Machine-learning estimates, not calculations

| compound | system | method | remark | +5/+3 thermodynamic level (from VBM) [eV] |
|---|---|---|---|---|
| β-Ga2O3 | Sn_Ga substitutional defect in the first coordination shell of Se substituting for O | surrogate HSE06 | shallow levels aren't counted | 0.36 |